According to ML-r2SCAN, Y₃Zn₄Cs₄ (space group P6̄m2, No. 187) has a volume-normalized absorption cross section of a small nanosphere in water (400–700 nm) of 26.2 μm²/μm³.
At the ML-r2SCAN+rVV10 level, RbSb₂S₄ (space group P1̄, No. 2) shows a valence-band density-of-states effective mass of 2.06 m0.
According to ML-r2SCAN+rVV10, Be₃Al₇CoSb₇Os₇ (space group Cmce, No. 64) has a reflectivity at 650 nm of 42.0 %.
According to ML-r2SCAN, BaGeWO6 (space group P-31c) has a stiffness matrix element C12 of 115 GPa.